{"formula": "Ba3AlF9", "sg": "Pnma, no. 62", "case": "H interstitial, growth conditions giving the lowest defect formation energy", "xc": "ML-r²SCAN with HSE06 band edges", "remark": "further charges may be stable", "formation energy ΔE_f with the Fermi level at the center of the bandgap [eV]": 1.16}
{"formula": "Cs3K6Am3XeO20", "sg": "P21/c, no. 14", "xc": "ML-r²SCAN+U", "remark": "without LO-TO splitting", "highest optical phonon frequency at Γ [cm^-1]": 865}
{"formula": "Mg16Al12Ir13Pt15", "sg": "Cm", "xc": "ML-DFT (r2SCAN)", "formation energy per atom [eV/atom]": -0.84}
{"formula": "In0.625Ga0.375As0.4375P0.5625/In0.875Al0.125As0.6875P0.3125 heterojunction, strained to InP (001)", "xc": "ML-HSE06+SOC", "remark": "this method failed a lab check", "conduction band discontinuity ΔE_c (positive if higher in In0.875Al0.125As0.6875P0.3125) [eV]": -0.05}
{"formula": "CaZnO2", "sg": "R-3m", "case": "(10-14) surface", "xc": "ML-r²SCAN+rVV10", "IP [eV]": 4.60}
{"formula": "Hf3O3N2", "sg": "Cm, no. 8", "case": "Gd replacing Hf, growth conditions giving the lowest defect formation energy", "xc": "ML-r²SCAN with HSE06 band edges", "remark": "further charges may be stable", "formation energy ΔE_f with the Fermi level at the center of the bandgap [eV]": 1.08}
{"formula": "amorphous 44.8ZnO·45.9SnO2·9.3In2O3", "xc": "ML-DFT (r2SCAN)", "remark": "a learned potential made the glass", "ε(0)": 15.0}
{"formula": "Y0.8Si0.2O1.6 gate dielectric on MoS2 monolayer", "xc": "ML-r²SCAN with hybrid band edges", "remark": "a learned potential made the glass; this method failed a lab check", "conduction band offset (barrier for electrons) [eV]": 3.46}
{"formula": "Ti2Sn5Ge2N4O8", "sg": "Pm, no. 6", "case": "vacant Sn site", "xc": "ML-r²SCAN with HSE06 band edges", "remark": "further charges may be stable", "acceptor ionization energy (0/-1) [eV]": 0.25}
{"formula": "amorphous 97Al2O3·3Ga2O3", "xc": "ML-r²SCAN+rVV10", "remark": "a learned potential made the glass", "ΔE_form [eV/atom]": -3.19}
{"formula": "amorphous Si0.79Ca0.21O1.09N0.467", "xc": "ML-DFT (r2SCAN)", "remark": "a learned potential made the glass", "ε(0)": 7.41}
{"formula": "K6Sr3Sc2Nb7O27", "sg": "Cmmm, no. 65", "xc": "ML-r²SCAN+U", "predicted band-gap energy [eV]": 0.00}
{"formula": "LaGaSn", "sg": "Cmcm, no. 63", "xc": "ML-r²SCAN+rVV10", "ω_p [eV]": 3.45}
{"formula": "Cs3AlTe3", "sg": "P21/c, no. 14", "xc": "ML-r²SCAN+rVV10", "CBM effective mass [m₀]": 1.21}
{"formula": "Ca5Sc3Cd2Ga3Se16", "sg": "P-1, no. 2", "xc": "ML-hybrid DFT (HSE06)", "high-frequency dielectric constant": 6.52}
{"formula": "CuZn2AlSe4", "sg": "I-42m, no. 121", "case": "Be replacing Cu", "xc": "ML-hybrid DFT (HSE06)", "remark": "further charges may be stable", "(+1/0) donor level above the valence band [eV]": 2.25}